Compound; Symmetry; Case; Method; Defect formation energy [eV]
monoclinic SrNb2V2O11; Cm, #8; point defect Va_Sr^{0}, Sr-rich regime; ML-DFT (r2SCAN); 10.85
triclinic SrSi2O5; P-1, #2; point defect Vac_O^{0}, O-rich regime; ML-DFT (r2SCAN); 5.63
Ba2PbYbO6; P-1; neutral Ba vacancy, Ba-rich; ML-DFT (r2SCAN); 8.84
hexagonal YAl3Ge3; P63/mmc, #194; point defect Vac_Al^{0}, Al-rich regime; ML-DFT (r2SCAN); 1.27
monoclinic Rb6GaSb3; P21/m, #11; point defect Vac_Sb^{0}, Sb-rich regime; ML-r2SCAN+rVV10; 2.51
monoclinic Mg4CdIn7Pd4; Pm, #6; point defect Vac_In^{0}, In-rich regime; ML-DFT (r2SCAN); 0.85
Nb5S4; C2/m; neutral Nb vacancy, Nb-rich; ML-DFT (r2SCAN); 0.80
orthorhombic LaNiNb2N4; Cmcm, #63; point defect Vac_Nb^{0}, Nb-rich regime; ML-DFT (r2SCAN); 3.56
triclinic PdGa2O5; P-1, #2; point defect Vac_Ga^{0}, Ga-rich regime; ML-DFT (r2SCAN); 8.00
CaCuSn; Pnma; neutral Cu vacancy, Cu-rich; ML-DFT (r2SCAN); 0.68
La11Zn9Ni5Ge4Pt3; Cc; neutral Ni vacancy, Ni-rich; ML-DFT (r2SCAN); 0.62
cubic CoIr2O4; Fd-3m, #227; point defect Vac_O^{0}, O-rich regime; ML-DFT (r2SCAN); 3.10
tetragonal Sr2Pt3ZnSb4; P-4m2, #115; point defect Vac_Sr^{0}, Sr-rich regime; ML-DFT (r2SCAN); 3.49
orthorhombic Cu3Zn4Ga; Pmma, #51; point defect Vac_Zn^{0}, Zn-rich regime; ML-DFT (r2SCAN); 0.22
CuMgTiO4; P-1; neutral Ti vacancy, Ti-rich; ML-DFT (r2SCAN); 12.99
orthorhombic Zn2InPSe2; Imm2, #44; point defect Vac_Se^{0}, Se-rich regime; ML-r2SCAN+rVV10; 3.13
rhombohedral Sc2Fe3Ir; R-3m, #166; point defect Vac_Fe^{0}, Fe-rich regime; ML-DFT (r2SCAN); 2.31
orthorhombic YAlTe3; Cmc21, #36; point defect Vac_Te^{0}, Te-rich regime; ML-HSE06+D3; 3.03
orthorhombic Ti3PdZn2; Pmmm, #47; point defect Vac_Zn^{0}, Zn-rich regime; ML-DFT (r2SCAN); 2.12
cubic NaMgNi4; F-43m, #216; point defect Vac_Ni^{0}, Ni-rich regime; ML-DFT (r2SCAN); 0.76
tetragonal TiGeO4; I41md, #109; point defect Vac_Ti^{0}, Ti-rich regime; ML-r2SCAN+U; 14.57
trigonal AcGaN2; P3121, #152; point defect Vac_N^{0}, N-rich regime; ML-DFT (r2SCAN); 2.89
cubic K4(SO4)Te; P213, #198; point defect Vac_Te^{0}, Te-rich regime; ML-DFT (r2SCAN); 2.80
orthorhombic ThScTa4B4Ru10; Cmcm, #63; point defect Vac_Ta^{0}, Ta-rich regime; ML-DFT (r2SCAN); 3.59
rhombohedral NbSe2; R3m, #160; point defect Vac_Se^{0}, Se-rich regime; ML-r2SCAN+rVV10; 2.70
monoclinic K3PuO4(OH)2·2H2O; P21/c, #14; point defect Vac_O^{0}, O-rich regime; ML-DFT (r2SCAN); 1.97
cubic Er2OsPd; Fm-3m, #225; point defect Vac_Os^{0}, Os-rich regime; ML-DFT (r2SCAN); 0.40
C14 Laves phase LuOs2; -; point defect Vac_Lu^{0}, Lu-rich regime; ML-DFT (r2SCAN); 4.21
cubic Cu2GaAl; Fm-3m, #225; point defect Vac_Cu^{0}, Cu-rich regime; ML-DFT (r2SCAN); -0.24
tetragonal SrCo4O8; P4/mbm, #127; point defect Vac_O^{0}, O-rich regime; ML-DFT (r2SCAN); 2.04
hexagonal Ti3MoN5; P-6m2, #187; point defect Vac_N^{0}, N-rich regime; ML-DFT (r2SCAN); 0.59
orthorhombic SrDyAuSe3; Pnma, #62; point defect Vac_Se^{0}, Se-rich regime; ML-hybrid DFT (HSE06); 1.95